Calculated results with some random noise added

monoclinic HfO2 (P21/c), C_O-Y_Hf pair
functional: approximate HSE06
transition level below conduction band (+2/0): 2.21 eV